amorphous Ge13As7Si49Se31 by ML-r2SCAN+rVV10 (remark: a learned potential made the glass) => ΔE_form -0.07 eV per atom
amorphous 62.2ZnO-19.4GeO2-16.3WO3-2Al2O3 (mol%) by ML-r2SCAN+rVV10 (remark: a learned potential made the glass) => ΔE_form -1.86 eV per atom